{"formula": "monoclinic Mn3FePt6", "sg": "Cm, #8", "xc": "ML-r²SCAN", "predicted energy gap [eV]": 0.00}
{"formula": "monoclinic Ca2Y2Ge2O9", "sg": "C2, #5", "xc": "ML-r2SCAN0", "predicted energy gap [eV]": 6.88}